ML-r2SCAN+rVV10 gives the monoclinic HfO₂(111̄)/tetragonal CuGaS₂(103) interface, lattice match 4 (remark: this method failed a lab check) a separation work of 1.16 J m⁻².

ML-r2SCAN+rVV10 gives the cubic MgS(100)/cubic GaN(110) interface (remark: this method failed a lab check) a separation work of 1.08 J m⁻².